Values estimated by a neural network for materials that may not exist:

Crystal, Symmetry, Theory, Remark, Result
Ca4Ge2Hg14Mo3Si4, P31m, ML-DFT (r2SCAN), -, predicted electronic band gap 0.0 eV
HoLiTe2, P-42_1m, ML-DFT (r2SCAN), -, compression modulus 36 GPa
cubic SrMg (110)/tetragonal ZnAl2Se4 (100), -, ML-r2SCAN+rVV10 with HSE06 band edges, this method failed a lab check, n-type Schottky barrier height 0.9 eV
Al6Ge4PtY2, R-3m, ML-DFT (r2SCAN), -, Drude plasma energy ħΩ_p 3.9 eV